Q: What does ML-r2SCAN give for RbNaLaTaO₅ [P4/nmm, no. 129]?
A: The bulk modulus is 78 GPa.

Q: What does ML-HSE06 give for interstitial Fe in Ba4AgFeO6 [Cmcm] (remark: further charges may be stable)?
A: The (+/0) donor level above the valence band is 2.54 eV.

Task: estimate the ML model of a learned potential result for amorphous Si<sub>0.38</sub>Ti<sub>0.33</sub>Ta<sub>0.18</sub>Y<sub>0.11</sub>O<sub>x</sub>N<sub>y</sub> (N/(N+O) = 0.29).
Answer: mass density ρ<sub>m</sub> 4.57 g cm⁻³

Task: estimate the ML-r2SCAN+rVV10 result for the SrO(100) [Fm-3m]/La<sub>2</sub>O<sub>2</sub>Te(102) [I4/mmm] interface, lattice match 2 (remark: this method failed a lab check).
Answer: work per unit area to separate the interface into two free surfaces 0.71 J/m^2

Task: estimate the ML model of a dielectric-dependent hybrid+SOC result for the AgTaO<sub>3</sub>/La<sub>x</sub>Bi<sub>1−x</sub>LuO<sub>3</sub> (x = 0.5) heterojunction, strained to LaGaO<sub>3</sub> (001) (remark: this method failed a lab check).
Answer: electron barrier from AgTaO<sub>3</sub> into La<sub>0.5</sub>Bi<sub>0.5</sub>LuO<sub>3</sub> 1.09 eV

Task: estimate the ML-HSE06 result for Mg14CoLiO16 [P4/mmm].
Answer: predicted band-gap energy 4.51 eV

Q: What does ML-r2SCAN give for the Nb<sub>2</sub>AlC/β-Ga<sub>2</sub>O<sub>3</sub>(100) metal-semiconductor junction?
A: The interfacial energy σ is -1.27 J/m^2.

Q: What does ML-PBEsol give for CaGaCuNi2Sn5 [P31m]?
A: The electrical resistivity at 300 K is 19.2 uOhm cm.